# Neural-network predictions for real and hypothetical materials (not simulated directly)

| crystal | space group | case | method | remark | result |
|---|---|---|---|---|---|
| Cu2GaTi | #216 | - | ML-r2SCAN | - | imaginary dielectric function ε2 (interband only) at 0.5 eV 7.4 |
| As2Sn2Ti5 | #64 | - | ML-r2SCAN | - | ρ_calc 6.38 g/cm^3 |
| CsGeS4Sc | #23 | - | ML-r²SCAN+rVV10 shifted to the HSE06 gap | - | birefringence at a wavelength of 589 nm 0.146 |
| Zr5Si3(0001) (P63/mcm) on a CaMg2Sb2(0001) (P-3m1) substrate | - | - | ML-r²SCAN+rVV10 with HSE06 band edges | this method failed a lab check | p-type SBH 0.79 eV |
| Al4AsLi3S6 | #146 | - | ML-r2SCAN | - | spacing of the two lowest CBs 0.39 eV |
| CoRuSe4 | P1 | - | ML-r2SCAN | - | magnetic polarization J 0.107 T |
| Ni4ScSr | #164 | - | ML-r2SCAN | - | absolute spin polarisation at the Fermi level 26.0 % |
| V4Rh3Pt2 | C2/m | - | ML-r2SCAN | - | formation enthalpy with spin-orbit coupling -0.46 eV atom⁻¹ |
| CaLaAgS3 | C2/m | - | ML-r2SCAN | - | atomization energy per atom 4.81 eV atom⁻¹ |
| Mn6S9Sb2 | #162 | - | ML-r²SCAN+rVV10 | - | vibrational free energy at 200 K 8.6 meV per atom |
| Mo5Nb4Zr | #123 | - | ML-r2SCAN | - | Fermi-level density of states 0.77 per eV per atom |
| Li4MoN2O2 | #2 | - | ML-r2SCAN | - | polaron mass for electrons 6.0 m_e |
| AuBi2Nb2O12Ta | #176 | - | ML-r2SCAN | - | highest zone-center longitudinal optical phonon frequency 862 1/cm |
| La2SiSn | #38 | - | ML-r2SCAN | - | mean atomic volume 28.9 Å³ per atom |
| In4SrY3 | #123 | - | ML-r2SCAN | - | maximum ρλ over the transport axes 23.4 ×10⁻¹⁶ Ω m² |
| Ga2SSe2 | I41md | Se vacancy, in the growth that favours it most | ML-r²SCAN+rVV10 with HSE06 band edges | further charges may be stable | defect formation energy of the +2 charge state for EF at the valence band edge 0.71 eV |
| Co4GaIn3S24Te4 | #2 | - | ML-r²SCAN+U | - | vibrational free energy at 100 K 36.4 meV per atom |
| Cu8Ho8NiPb7 | #42 | - | ML-r2SCAN | - | Fermi-level density of states 0.313 per eV per atom |
| SrScAgSe2S | I4/mmm | - | ML-r2SCAN | - | hole eff. mass (c direction) 1.07 m_e |
| Al14Hf7Pt7Zr8 | #148 | - | ML-r2SCAN | - | lowest plasmon energy 16.8 eV |
| La12Al5Rh6Au7 | P-6m2 | - | ML-r2SCAN | - | plasmonic FOM (−Re ε/Im ε) at 633 nm 0.16 |
| POAs | I212121 | - | ML-r²SCAN shifted to the HSE06 gap | - | birefringence Δn at long wavelengths 0.33 |
| BeS(110) (F-43m) deposited on Na3Sb(10-10) (P63/mmc) | - | - | ML-r²SCAN+rVV10 | - | potential step due to the interface dipole 1.21 eV |
| Al2Bi4Ga2GeP6 | #9 | - | ML-r²SCAN+D4 | - | mean atomic volume 25.0 Å³ per atom |